IrPtGa in Cmmm was studied in ML-r2SCAN meta-GGA, where its bulk modulus K equals 250 GPa.